# Properties predicted by machine learning for known or invented materials

| compound | space group | case | theory | VBM depth below vacuum [eV] |
|---|---|---|---|---|
| Ir1 Os1 P3 Si1(210) | Pm | from the bulk band edges | ML-HSE | 5.40 |
| ordered Sn0.5Ge0.5Te(110) | Pmc2_1 | from the bulk band edges | ML-HSE | 4.68 |
| F6 Na1 Sb1(10-11) | R-3 | from the bulk band edges | ML-r²SCAN | 10.60 |
| Ge3 N4(10-14) | R-3m | from the bulk band edges | ML-r²SCAN | 6.12 |
| C3 Cl2 Zn3(100) | Cmcm | from the bulk band edges | ML-HSE | 6.33 |
| Tl2U3HfO12 (thallium uranium hafnium oxide) | R-3m | (0001) surface, from the bulk band edges | ML-HSE | 6.77 |
| Cu1 Ge1 O3(011) | P-1 | from the bulk band edges | ML-HSE | 8.15 |
| MgGaAg3S4 (magnesium gallium silver sulfide) | Immm | (011) surface, from the bulk band edges | ML-HSE | 5.96 |
| C2H4CuN8O2(10-1) | P-1 | from the bulk band edges | ML-HSE | 7.78 |
| SrGa2O4 (strontium gallium oxide) | Pna2_1 | (100) surface, from the bulk band edges | ML-HSE | 7.22 |
| Cd3 F6 Ge1 Se2(11-1) | C2/m | from the bulk band edges | ML-HSE | 7.35 |
| Ba2 O2 Ru1 Se2(111) | C2/m | from the bulk band edges | ML-HSE | 4.41 |